These calculated values have been blurred a little, so none is exact.

The approximate r²SCAN+rVV10 with HSE06 band edges prediction for the band offset VBM(Bi₂Te₃) − VBM(MoO₃) of a Bi₂Te₃ (0001)/MoO₃ (100) stack is 2.72 eV.
For interstitial H at the GaAs/Ge(110) interface (areal density 1.46 × 10¹⁴ cm⁻²) (remark: another sort of site lies lower), we find the approximate r²SCAN energy of the interstitial configuration in the interior of germanium, measured from the primary interface site to be 0.11 eV.
For reference, the approximate r²SCAN lowest site segregation energy ΔE_seg for cobalt containing dissolved manganese at 400 kelvin is -0.61 eV.
Entry for the C-Sr pair (C_O–Sr_Zr) in monoclinic ZrO₂ (P2₁/c): approximate HSE transition level (2+/0) above Ev = about 2.88 eV.
At the approximate HSE level, the band offset VBM(AlAs) − VBM(GaAs) for the AlAs-on-GaAs(001) heterointerface is -0.51 eV.
